A fitted model's guesses for known or invented materials (not first-principles results):

Crystal & Space group & Method & Elastic constant (C13) [GPa] \\
\hline
Mg2Zn4AuAl & P-6m2, hexagonal & ML-DFT-r2SCAN & 45 \\
Y5In4 & C2/m, monoclinic & ML-DFT-r2SCAN & 31 \\
Ca5Al14Si6Ag2Rh3 & P-4, tetragonal & ML-DFT-r2SCAN & 56 \\
MgCu6Sn2 & P4/mmm, tetragonal & ML-DFT-r2SCAN & 89 \\
Mg6Sb3C2NO18 & P-1 & ML-r²SCAN+U & 62 \\
ordered Ba0.25Sr0.25Ca1.5Au & P4/mmm, tetragonal & ML-DFT-r2SCAN & 20 \\
Sr8Ti3V3Hg2Ir6 & P-3m1, trigonal & ML-DFT-r2SCAN & 30 \\
Si2Cr2O & P4/mmm, tetragonal & ML-DFT-r2SCAN & 79 \\
La2CoSn2 & C2/m, monoclinic & ML-DFT-r2SCAN & 32 \\
Zr3Si2Ni11Ag9O32 & C2/m, monoclinic & ML-r²SCAN+U & 108 \\
CuMg14BeO16 & Pmmm & ML-DFT-r2SCAN & 106 \\
Sc3Pt2CuSn3 & I4/mmm, tetragonal & ML-DFT-r2SCAN & 83 \\
Y3MnPt12 & P4/mmm, tetragonal & ML-DFT-r2SCAN & 158 \\
BaLa2Al2Ge2 & Immm & ML-DFT-r2SCAN & 28 \\
BaZn2N2 & P4/mbm, tetragonal & ML-DFT-r2SCAN & 54 \\
ScHfSb2 & R-3m, rhombohedral & ML-r²SCAN+rVV10 & 71 \\
La2TaZn2 & C2/m, monoclinic & ML-DFT-r2SCAN & 39 \\
V2NiGa & P4/mmm, tetragonal & ML-DFT-r2SCAN & 129 \\
Y15MgCo7Sn3 & P-4, tetragonal & ML-DFT-r2SCAN & 38 \\
Co3(GdO3)(AsO4) & Cm, monoclinic & ML-r²SCAN+U & 97 \\
Sm2Cr2C3 & C2/m, monoclinic & ML-DFT-r2SCAN & 97 \\
Li4Ta3NbO12 & P1 & ML-DFT-r2SCAN & 73 \\
LiCa3NiO6 & P-6m2, hexagonal & ML-DFT-r2SCAN & 64 \\
Y6IrIn2 & Amm2 & ML-DFT-r2SCAN & 44 \\